Estimates, from a fitted model

# ML-estimated formation energy [eV/atom]; ML-estimated Debye temperature θ_D [kelvin]; ML-estimated atomic volume [Å³ per atom]; ML-estimated bulk modulus B [GPa]; ML-estimated Young modulus [gigapascals]
Br3I3K2Sn: -1.15 120 37.9 12.0 13.9
GdCa2: -0.03 190 39.9 22.3 27.0
CaCeO3: -3.56 450 14.64 120 156
NiP4: -0.31 520 15.45 121 191
LuBr3: -2.12 140 33.2 17.7 24.0
K3Ga2Br9: -1.51 130 33.4 11.9 14.6
FeAg3: 0.17 230 16.09 105 94
Ba2CdGa4Se9: -1.18 210 27.8 33.3 48.6
SrK2S2 (P2_1/c): -1.75 260 30.7 29.1 37.8
TlAgS2: -0.19 170 25.0 45.5 37.3
Pd3Bi: -0.29 190 16.80 138 92
Sm0.7La0.3CoO2.982: -2.59 480 10.90 173 227
Mo0.5Pt2.5 (Immm): -0.17 280 15.02 274 261
Cs4MnBr6: -1.89 130 39.9 14.0 17.3
MoH3N3: -0.14 340 10.70 24.4 42.1
V3Ni: -0.16 480 13.01 201 239